# Output of a DFT surrogate for known or invented materials (not simulated directly)

* cesium calcium fluoride (Pm-3m, no. 221): ML-r2SCAN meta-GGA hole mass 6 mₑ
* ZrAg$_{4}$S$_{4}$ (I-42m, no. 121): ML-r2SCAN meta-GGA hole mass 1.7 mₑ
* LiAlCr4S8 (F-43m): ML-r2SCAN meta-GGA hole mass 4 mₑ
* CdMg$_{2}$As$_{2}$ (Ia-3, no. 206): ML-r2SCAN meta-GGA hole mass 0.7 mₑ
* IrPTe (P21/c): ML-r2SCAN meta-GGA hole mass 0.3 mₑ
* potassium metaphosphate (Pnma, no. 62): ML-r2SCAN meta-GGA hole mass 9 mₑ
* FeYGaO4 (Imma): ML-r2SCAN+U hole mass 8 mₑ
* Tl$_{3}$Y$_{12}$CsF$_{40}$ (Fm-3m, no. 225): ML-r2SCAN meta-GGA hole mass 6 mₑ
* KPo (I41/a): ML-r2SCAN+rVV10 hole mass 1.1 mₑ
* SrHg3Bi2Te19 (I-4): ML-r2SCAN meta-GGA hole mass 0.7 mₑ
* ScNaK$_{2}$I$_{6}$ (P2$_{1}$/c, no. 14): ML-r2SCAN+rVV10 hole mass 3.2 mₑ
* BiLiF$_{4}$ (P-1, no. 2): ML-r2SCAN meta-GGA hole mass 4 mₑ
* Na3VO4·3H2O (R3): ML-r2SCAN meta-GGA hole mass 18 mₑ
* Pa$_{2}$BaS$_{6}$ (P-31m, no. 162): ML-r2SCAN+rVV10 hole mass 1.7 mₑ
* V$_{2}$Nb$_{2}$SrO$_{11}$ (Cm, no. 8): ML-r2SCAN meta-GGA hole mass 3 mₑ
* Bi$_{2}$SrO$_{4}$ (Pbam, no. 55): ML-r2SCAN+rVV10 hole mass 2.1 mₑ
* Zn$_{7}$Hg$_{5}$S$_{12}$ (I-4, no. 82): ML-r2SCAN+rVV10 hole mass 1.0 mₑ
* WCu$_{6}$Mg$_{3}$O$_{12}$ (P2$_{1}$/c, no. 14): ML-r2SCAN meta-GGA hole mass 5 mₑ
* Y$_{7}$O$_{6}$F$_{9}$ (C2, no. 5): ML-r2SCAN meta-GGA hole mass 3 mₑ
* Ag$_{3}$YOBr$_{4}$ (R-3, no. 148): ML-r2SCAN meta-GGA hole mass 2.4 mₑ
* ScCuMgTe$_{3}$ (Cmcm, no. 63): ML-r2SCAN+rVV10 hole mass 0.4 mₑ
* PtPdSc$_{2}$Sb$_{2}$ (Pm, no. 6): ML-r2SCAN meta-GGA hole mass 0.3 mₑ
* Ag(VO)2(PO4)2 (P21/c): ML-r2SCAN+U hole mass 13 mₑ
* IrSbS (Pca2$_{1}$, no. 29): ML-HSE06 with spin-orbit coupling where it matters, averaged at 300 K, over all directions average effective mass of holes with the HSE06 hybrid functional 0.7 mₑ
* TiSnF$_{6}$ (R-3m, no. 166): ML-r2SCAN+U hole mass 1.3 mₑ
* Y6S2O7 (P2/c): ML-r2SCAN meta-GGA hole mass 1.4 mₑ
* Zn2Ga4SiCO12 (P-3m1): ML-r2SCAN meta-GGA hole mass 4 mₑ
* RbVO$_{6}$Mo (R3, no. 146): ML-r2SCAN meta-GGA hole mass 6 mₑ
* Ru2TeS3 (P21): ML-r2SCAN+rVV10 hole mass 1.9 mₑ
* Ba$_{2}$Si$_{2}$Te$_{5}$ (Pna2$_{1}$, no. 33): ML-r2SCAN+rVV10 hole mass 1.5 mₑ
* SnMnLi2BaTe5 (I-4): ML-r2SCAN+rVV10 hole mass 1.0 mₑ
* PtCoF$_{5}$ (C2/c, no. 15): ML-r2SCAN+U hole mass 3.2 mₑ